Output of a DFT surrogate for possibly hypothetical materials (not calculations)

MgS0.5625Te0.4375/Al0.4375Ga0.5625As0.25Sb0.75 on InP(001) by ML-HSE06 + spin-orbit coupling (remark: this method failed a lab check) -> band offset VBM(first layer) − VBM(second layer) -1.52 eV
HfGaGe (space group P6$_{3}$mc), (11$\bar{2}$3) facet by ML-PBEsol -> surface energy per unit area 1.26 J m-2